Machine-learning estimates, not calculations

diamond cubic Si (Fd-3m), interstitial N adjacent to a single Ni interstitial / surrogate HSE06 / Fermi-level-dependent binding energy at mid-gap: 0.76 eV
rock-salt MgO, sodium substituting for magnesium paired with an extra, interstitial iron atom / ML-HSE06 / binding energy at E_F = the valence band's top: 1.31 eV
B4 ZnO, nearest-neighbour configuration of the Nb_Zn substitutional defect and Si occupying one O site / ML-estimated HSE06 / defect-pair binding energy for Nb_Zn(+2) + Si_O(0) → Nb_Zn–Si_O(+2): 0.65 eV
monoclinic ZrO2, Be substituting for Zr paired with Be at an interstitial site at nearest-neighbour distance / surrogate HSE06 / neutral binding energy: 8.04 eV
sphalerite (ZnS), C substituting for Zn beside Ba in place of one Zn atom / estimated HSE06 / fixed-charge binding energy for Ba_Zn(0) + C_Zn(0) → Ba_Zn–C_Zn(0): 0.84 eV
4H-SiC (P63mc), 1NN complex of an interstitial Cr atom with one Mg atom in place of a host Si atom / ML-predicted HSE06 / binding energy, neutral complex from neutral partners: 4.46 eV
orthorhombic Si2N2O, Mo on Si's site next to Se on N's site / ML-predicted HSE06 / binding energy (positive if they attract) (Mo_Si(+1) + Se_N(+1) → Mo_Si–Se_N(+2)): -0.5 eV
monoclinic HfO2, nearest-neighbor pair of a missing O atom and N at an O site / surrogate HSE06 / binding energy (positive if they attract) (Fermi level at the host's own trapped hole's level): -1.52 eV
2H-AlN, defect pair of vanadium in an interstitial position and substitutional Hf on the Al site / ML-estimated hybrid DFT (HSE06) / binding energy for Fermi energy at the valence band edge (positive = bound): -1.48 eV
cubic Y2O3 (Ia-3), complex of one Zn atom in place of a host Y atom and Be at an interstitial site at nearest-neighbour separation / ML-estimated HSE06 / binding energy for all-neutral constituents: 4.32 eV
C (Fd-3m), P on C's site next to interstitial vanadium (V, which isn't a vacancy) / surrogate HSE / binding energy (positive if they attract) (P_C(+1) + vanadium_i(+2) → P_C–vanadium_i(+3)): -1.71 eV
Hf0.5Zr0.5O2 in hafnia's polar orthorhombic form, with Hf and Zr in alternate (001) planes, complex of a single Zr atom replacing Hf and Y on the Zr sublattice at nearest-neighbour separation / ML-HSE06 / energy lowering upon pairing, Y_Zr(-1) + Zr_Hf(-2) → Y_Zr–Zr_Hf(-3): -0.15 eV
zinc-blende BAs, complex of substitutional C on the As site and the Ca-on-B substitution at nearest-neighbour separation / estimated HSE06 / binding energy for C_As(-1) + Ca_B(+1) + h⁺ → C_As–Ca_B(+1): 1.62 eV
zinc-blende GaAs, Sc_Ga-F_i pair / ML-estimated HSE06 / binding energy with the Fermi level at the valence band's top: 0.35 eV
crystalline InGaZnO4, with Ga and Zn ordered in rows, nearest-neighbor pair of a V_Zn vacancy and a Cd_Ga substitution / ML-HSE06 / binding energy (Fermi level at the conduction band's bottom): -0.61 eV
bulk hexagonal BN, complex of S substituting for N and Se at a N site / surrogate HSE06 / binding energy, neutral complex from neutral partners: 0.91 eV